| formula | symmetry | case | theory | remark | result |
|---|---|---|---|---|---|
| Cu3Zn(OLi)6Br2 | R-3m | at 300 K | ML-r²SCAN | - | isotopically pure κ_ph 6.1 W/m-K |
| (NH4)2Si(NH3)Tl3·2NH3 | P-1 | - | ML-r2SCAN+rVV10 | - | electron band mass 0.62 m_0 |
| non-crystalline Ge35Se32S33 | - | - | ML-r2SCAN with HSE06's shift | a learned potential made the glass; this method failed a lab check | estimated Tauc bandgap E_g 1.72 eV |
| tetragonal LaInTeS | I-4, no. 82 | - | ML-r²SCAN | - | r2SCAN electronic dielectric constant 11.6 |
| LuNbAl3Cu3 | Pmm2 | - | ML-r²SCAN | - | bulk modulus K 126 GPa |
| Al4V2O11 | P321 | - | ML-r²SCAN | - | electron band mass 9.5 m_0 |
| triclinic Rb3In(BrO3)6 | P-1, no. 2 | - | ML-r²SCAN | - | optical permittivity ε_opt 2.87 |
| amorphous Al0.6Ge0.4O1.7/1L WS2 stack | - | - | ML-r2SCAN with hybrid band edges | a learned potential made the glass; this method failed a lab check | ΔE_c (Al0.6Ge0.4O1.7 relative to WS2) 0.85 eV |
| tetragonal Mn2ZrS6 | I41/amd, no. 141 | - | ML-r2SCAN+rVV10 | - | bulk modulus K 52 GPa |
| Zr in contact with SiGe (001) | - | - | ML-r2SCAN with HSE06 band edges | this method failed a lab check | E_c − E_F at the interface 0.40 eV |
| CaMgPdH4 | P213 | - | ML-HSE | - | estimated VBM–CBM gap 2.74 eV |
| rhombohedral Sc4TiCu2 | R-3m, no. 166 | (0001)-oriented surface | ML-RPBE | - | H adsorption energy (RPBE) -0.80 eV |
| triclinic LiGdP2Te6 | P-1, no. 2 | - | ML-r²SCAN | - | hole effective mass m_h* 1.01 m_0 |
| Mo (100)/1L SnO junction | - | - | ML-r2SCAN+rVV10 with HSE06 band edges | this method failed a lab check | E_c − E_F at the interface 2.01 eV |
| non-crystalline (ZnO)0.58(In2O3)0.183(SnO2)0.237 | - | - | ML-r2SCAN+rVV10 | a learned potential made the glass | tensile modulus 107 GPa |
| orthorhombic SrLa6TiAu4 | Amm2, no. 38 | - | ML-r2SCAN+rVV10 | - | shear modulus μ 15.0 GPa |
| ScRh6V5 | P3m1 | - | ML-r²SCAN | - | electron-phonon resistivity at 300 K 103 micro-ohm cm |
| cubic TiCoSb (100) on top of tetragonal Cu2HgSiTe4 (001) | - | - | ML-r2SCAN+rVV10 | this method failed a lab check | interfacial work of separation 1.88 J/m^2 |
| LiAlH4 | I41/a | (001) surface | ML-r²SCAN | - | VBM depth below vacuum 6.80 eV |
| orthorhombic BaCu3InS4 | Ama2, no. 40 | - | ML-r2SCAN+rVV10 | - | r2SCAN-BTE orientationally averaged lattice thermal conductivity at 300 K in the isotopically pure limit 1.10 W/m-K |
| trigonal Hg3Zn4Te7 | P3m1, no. 156 | Tm substituting for Zn | an ML model of the study of a defect (r2SCAN, against HSE06's band edges) | further charges may be stable | ΔE_f of the defect at midgap under optimal growth conditions for its formation 1.13 eV |
| tetragonal CuInSnSe4 | I-4, no. 82 | interstitial H | an ML model of the study of a defect (r2SCAN, against HSE06's band edges) | further charges may be stable | ΔE_f of the defect at midgap under optimal growth conditions for its formation 1.22 eV |
| hexagonal Zr3SiC2 | P63/mmc, no. 194 | neutral C vacancy, C-rich | ML-r²SCAN | - | defect formation energy 2.52 eV |
| In0.8125Al0.1875As0.875P0.125/InP heterostructure, coherently strained to (001)-oriented GaAs | - | - | ML-HSE06 with spin–orbit coupling | this method failed a lab check | ΔE_v (In0.8125Al0.1875As0.875P0.125 relative to InP) 0.42 eV |